Calculated results with some random noise added

crystal & symmetry & case & method & remark & result \\
\hline
m-HfO$_2$ & - & La$_\text{Hf}$–N$_\text{O}$ center & approximate HSE06 & La_Hf–N_O(+1) has rearranged away from the named sites; the host may rearrange around La_Hf–N_O(+1) & association energy ((La$_\text{Hf}$-N$_\text{O}$) (q = +1) from La$_\text{Hf}$ (q = -1) + N$_\text{O}$ (q = +2), positive means attraction) 1.19 eV \\
CuAu-type InGaAs$_2$ & - & Sn$_\text{In}$–Zn$_\text{Ga}$ center, ordered alloy structure & approximate HSE06 & - & association energy (neutral pair from neutral constituents, positive means attraction) 1.44 eV \\
wurtzite GaN & P6$_3$mc, no. 186 & C$_\text{N}$–S$_\text{N}$ center & approximate HSE06 & - & association energy ((C$_\text{N}$-S$_\text{N}$) (q = +1) from C$_\text{N}$ (q = 0) + S$_\text{N}$ (q = +1), positive means attraction) 0.01 eV \\
alpha-Ge & - & Si$_\text{Ge}$–O$_\text{i}$ center & approximate HSE06 & - & association energy (neutral pair from neutral constituents, positive means attraction) 0.62 eV \\
monoclinic HfZrO$_4$ & Pc, no. 7 & La$_\text{Hf}$–Ti$_\text{Hf}$ center, ordered alloy structure & approximate HSE06 & - & association energy ((La$_\text{Hf}$-Ti$_\text{Hf}$) (q = -3) from La$_\text{Hf}$ (q = -1) + Ti$_\text{Hf}$ (q = -2), positive means attraction) 0.15 eV \\
hexagonal La$_2$O$_3$ & - & Hf$_\text{La}$–V$_\text{La}$ center & approximate HSE06 & a level of Hf_La(0) may be missing & association energy ((Hf$_\text{La}$-V$_\text{La}$) (q = -3) from Hf$_\text{La}$ (q = 0) + V$_\text{La}$ (q = -3), positive means attraction) 0.28 eV \\
wurtzite AlN & - & O$_\text{N}$–Zr$_\text{Al}$ center & approximate HSE06 & - & association energy (neutral pair from neutral constituents, positive means attraction) 1.23 eV \\
zinc blende SiGe & F$\bar{4}$3m, no. 216 & P$_\text{Si}$–Sb$_\text{Si}$ center, ordered alloy structure & approximate HSE06 & P_Si(+1) can rearrange into a lower defect & association energy ((P$_\text{Si}$-Sb$_\text{Si}$) (q = +2) from P$_\text{Si}$ (q = +1) + Sb$_\text{Si}$ (q = +1), positive means attraction) -0.44 eV \\
β-Ga2O3 & C2/m & Ge on Ga's site next to interstitial O & approximate HSE06 & - & association energy (E$_F$ at the CBM, positive means attraction) 1.19 eV \\
tetragonal SnO & - & F$_\text{O}$–V$_\text{Sn}$ center & approximate HSE06 & - & association energy (E$_F$ at the CBM, positive means attraction) 0.86 eV \\
alpha-BeO & - & B$_\text{Be}$–Li$_\text{Be}$ center & approximate HSE06 & - & association energy ((B$_\text{Be}$-Li$_\text{Be}$) (q = +1) from B$_\text{Be}$ (q = +1) + Li$_\text{Be}$ (q = 0), positive means attraction) 0.07 eV \\
zircon-type ZrSiO$_4$ & - & N$_\text{O}$–Y$_\text{Zr}$ center & approximate HSE06 & the host may rearrange around N_O–Y_Zr(+1) & association energy ((N$_\text{O}$-Y$_\text{Zr}$) (q = +1) from N$_\text{O}$ (q = +2) + Y$_\text{Zr}$ (q = -1), positive means attraction) 0.8 eV \\
4H-SiC & P6$_3$mc, no. 186 & complex of a phosphorus-on-silicon substitution and a vanadium-on-silicon substitution & approximate HSE06 & - & association energy ((P$_\text{Si}$-vanadium$_\text{Si}$) (q = 0) from P$_\text{Si}$ (q = +1) + vanadium$_\text{Si}$ (q = -1), positive means attraction) 0.52 eV \\
monoclinic InGaZnO$_4$ & P2/m, no. 10 & N$_\text{O}$–H$_\text{i}$ center, ordered alloy structure & approximate HSE06 & N_O–H_i(+5) may not be converged; N_O(+4) may not be converged & association energy ((N$_\text{O}$-H$_\text{i}$) (q = +5) from N$_\text{O}$ (q = +4) + H$_\text{i}$ (q = +1), positive means attraction) -1.19 eV \\
quartz (SiO$_2$) & P3$_2$21, no. 154 & N$_\text{O}$–S$_\text{O}$ center & approximate HSE06 & - & association energy ((N$_\text{O}$-S$_\text{O}$) (q = 0) from N$_\text{O}$ (q = 0) + S$_\text{O}$ (q = 0), positive means attraction) 0.46 eV \\
cubic Y$_2$O$_3$ & Ia$\bar{3}$, no. 206 & F$_\text{O}$–F$_\text{O}$ center & approximate HSE06 & - & association energy ((F$_\text{O}$-F$_\text{O}$) (q = -1) from F$_\text{O}$ (q = -1) + F$_\text{O}$ (q = 0), positive means attraction) 0.39 eV \\